Compound  Space group  Theory  Im ε<sub>inter</sub> at ħω = 3 eV
Zr<sub>4</sub>AgB<sub>2</sub>  Cmcm  ML-r2SCAN meta-GGA  12.3
Zr2Pd4AgO3  P-4m2  ML-r2SCAN meta-GGA  11.7
Ti<sub>2</sub>WAl<sub>2</sub>  P4/mbm  ML-r2SCAN meta-GGA  16.5
TiPdZn<sub>2</sub>  Cmcm  ML-r2SCAN meta-GGA  12.0
NbCo<sub>2</sub>C<sub>2</sub>  I4/mmm  ML-r2SCAN meta-GGA  15.5
CaIrBi<sub>2</sub>  P4/nmm  ML-r²SCAN+rVV10  8.8
Mg<sub>6</sub>HgZn<sub>3</sub>  P2<sub>1</sub>/m  ML-r2SCAN meta-GGA  5.99
Nb3Ru2Zn  P4/mmm  ML-r2SCAN meta-GGA  24.1
RhPt<sub>2</sub>Zn  Pmmn  ML-r2SCAN meta-GGA  13.3
Ca<sub>2</sub>NiP  Amm2  ML-r2SCAN meta-GGA  6.93
CaYNi<sub>3</sub>  Cmcm  ML-r2SCAN meta-GGA  12.7
Ca<sub>2</sub>CuSi<sub>3</sub>  Fmmm  ML-r2SCAN meta-GGA  13.9